hexagonal Ag5Al5Sb (space group P-6m2, #187)
functional: ML-r2SCAN
room-temperature resistivity: 14.6 μΩ·cm

orthorhombic Al2Au2Ca (space group Cmmm, #65)
functional: ML-PBEsol + SOC
room-temperature resistivity: 15.9 μΩ·cm

rhombohedral CoFeLa2 (space group R3m, #160)
functional: ML-r2SCAN
room-temperature resistivity: 77 μΩ·cm

monoclinic InMn8Ti3 (space group Cm, #8)
functional: ML-r2SCAN
room-temperature resistivity: 114 μΩ·cm